Estimates for ideal, clean interfaces

P-3m1 ZrTe2(0001) on P4/nmm Ta2Se(001) was studied in ML-predicted r2SCAN+rVV10, where its work of separation per unit area equals 0.4 J/m2.

cubic ZrRu (100) on top of orthorhombic PdSi (011) was studied in ML-predicted r2SCAN+rVV10, where its work of separation per unit area equals 4.3 J/m2.

Within ML-predicted r2SCAN+rVV10, P-62m TaN(11-20) on P42/mnm NiF2(110) (remark: this method failed a lab check: work of separation) is found to have a work of separation per unit area of 0.6 J/m2.

monoclinic Ir4Si5 (10-1) on top of cubic C (110) was studied in ML-predicted r2SCAN+rVV10 (remark: this method failed a lab check: work of separation), where its work of separation per unit area equals 3.7 J/m2.